W(110) in contact with LaInO3(100) was studied in ML-r²SCAN+rVV10 with HSE06 band edges, where its electron barrier equals 0.82 eV.
Fe(110) in contact with KBr(001) was studied in ML-r²SCAN+rVV10 with HSE06 band edges, where its electron barrier equals 1.86 eV.